Estimates, from a fitted model

Table. ML-estimated Debye temperature θ_D [kelvin].
Cr2O12Si3Zn3 = 628
Nd0.8Y0.2 [R-3m] = 169
CaZrNb2O8 = 476
HfRuSi = 385
Cr0.9Fe0.1 = 571
AlMn3N = 486
Si0.25Ge0.75C = 783
Si10H7AuN2O2F2 = 302
PbNi2Yb = 189
VGeF6 = 278
Co2BaSe2O = 233
Ni0.95Rh0.05Ag2S2 = 192
As12YOs4 = 359
Cd0.98Au0.02 = 195
SnPt4Ca = 233
CaAgN = 332
In2HfSi [Fm-3m] = 265
Na3Tb2Ga3O9 = 405
CsAs2Ge2 = 195
Ba2CdCo2P2O2 = 272
Ba4.8Sr0.2In4Bi5 = 135
Er2OsCo4 = 271
CdCu2SnS2Se2 = 238
SnRh2Ti = 343
CoSr17As9H9 = 254
Hf2.67Ni2Ge0.33 = 290
Ge7W3 = 453
Ir3Sb14 = 247
CeLa4Fe [P6/mmm] = 144
RhSn2Ga = 267
Al2As2Yb = 307
Be3Nd2N4 = 563